At the ML-r2SCAN+rVV10 level, amorphous Si89Bi11 oxide (remark: a learned potential made the glass) shows an energy of formation from the elements of -2.84 eV/atom.